Estimated by a model fitted to DFT

compound & symmetry & case & functional & result \\
\hline
anatase (titanium dioxide) & - & Zr dopant on a Ti site paired with a B dopant on a Ti site & ML-HSE06 & complex binding energy (energy cost of separating the pair) for (B$_{\mathrm{Ti}}$-Zr$_{\mathrm{Ti}}$)$^{×}$ from B$_{\mathrm{Ti}}^{×}$ + Zr$_{\mathrm{Ti}}^{×}$ 0.12 eV \\
monoclinic hafnium oxide & - & Na at an interstitial site paired with K at an interstitial site & ML-predicted HSE06 & complex binding energy (energy cost of separating the pair) for (K$_{\mathrm{i}}$-Na$_{\mathrm{i}}$)$^{×}$ from K$_{\mathrm{i}}^{•}$ + Na$_{\mathrm{i}}$′ 0.61 eV \\
monoclinic zirconia & - & Co at an interstitial site paired with a Ca dopant on a Zr site & surrogate HSE06 & complex binding energy (energy cost of separating the pair) for (Ca$_{\mathrm{Zr}}$-Co$_{\mathrm{i}}$)$^{••}$ from Ca$_{\mathrm{Zr}}^{×}$ + Co$_{\mathrm{i}}^{••}$ 0.82 eV \\
gallium arsenide & - & C at an interstitial site paired with a Ga-on-As antisite & surrogate HSE06 & complex binding energy (energy cost of separating the pair) for (Ga$_{\mathrm{As}}$-C$_{\mathrm{i}}$)$^{×}$ from Ga$_{\mathrm{As}}^{×}$ + C$_{\mathrm{i}}^{×}$ 1.87 eV \\
zinc oxide & - & Sb dopant on a Zn site paired with a Ca dopant on a Zn site & ML-HSE06 & complex binding energy (energy cost of separating the pair) for Fermi energy at the conduction band edge 0.11 eV \\
beta-Ga2O3 & C2/m & vacancy of O next to interstitial Ga & estimated HSE06 & complex binding energy (energy cost of separating the pair) for (V$_{\mathrm{O}}$-Ga$_{\mathrm{i}}$)$^{•••••}$ from V$_{\mathrm{O}}^{••}$ + Ga$_{\mathrm{i}}^{•••}$ -1.46 eV \\
MgO & Fm-3m & Nb on Mg's site next to Sc on Mg's site & estimated HSE06 & complex binding energy (energy cost of separating the pair) for (Nb$_{\mathrm{Mg}}$-Sc$_{\mathrm{Mg}}$)′ from Nb$_{\mathrm{Mg}}^{×}$ + Sc$_{\mathrm{Mg}}^{×}$ + e⁻ 0.74 eV \\
sapphire (alumina) & - & P dopant on an O site paired with a Ge dopant on an Al site & ML-estimated HSE06 & complex binding energy (energy cost of separating the pair) for (Ge$_{\mathrm{Al}}$-P$_{\mathrm{O}}$)$^{•}$ from Ge$_{\mathrm{Al}}^{•}$ + P$_{\mathrm{O}}^{×}$ 0.85 eV \\
4H-SiC & P63mc & Ag on C's site next to As on C's site & estimated HSE06 & complex binding energy (energy cost of separating the pair) for (Ag$_{\mathrm{C}}$-As$_{\mathrm{C}}$)$^{•}$ from Ag$_{\mathrm{C}}^{×}$ + As$_{\mathrm{C}}^{•}$ 0.26 eV \\
β-Si3N4 & P63/m & Hf on Si's site next to S on N's site & surrogate HSE06 & complex binding energy (energy cost of separating the pair) for neutral pair from neutral constituents 0.91 eV \\
BN & F-43m & Hf on B's site next to La on B's site & ML-estimated HSE06 & complex binding energy (energy cost of separating the pair) for (Hf$_{\mathrm{B}}$-La$_{\mathrm{B}}$)$^{••}$ from Hf$_{\mathrm{B}}^{•}$ + La$_{\mathrm{B}}^{•}$ 0.25 eV \\
HZO & Pc, no. 7 & Cu at an interstitial site paired with a Ta dopant on a Hf site, an ordered alloy & ML-estimated HSE06 & complex binding energy (energy cost of separating the pair) for (Ta$_{\mathrm{Hf}}$-Cu$_{\mathrm{i}}$)′′′ from Ta$_{\mathrm{Hf}}$′′ + Cu$_{\mathrm{i}}$′ 0.73 eV \\
gallium nitride & - & I dopant on a N site paired with a C dopant on a N site & estimated HSE06 & complex binding energy (energy cost of separating the pair) for (C$_{\mathrm{N}}$-I$_{\mathrm{N}}$)$^{••}$ from C$_{\mathrm{N}}^{×}$ + I$_{\mathrm{N}}^{••}$ 0.45 eV \\
zinc blende SiGe & - & Na at an interstitial site paired with a P dopant on a Si site, an ordered alloy & ML-estimated HSE06 & complex binding energy (energy cost of separating the pair) for (P$_{\mathrm{Si}}$-Na$_{\mathrm{i}}$)$^{×}$ from P$_{\mathrm{Si}}^{•}$ + Na$_{\mathrm{i}}^{•}$ + 2 e⁻ 0.18 eV \\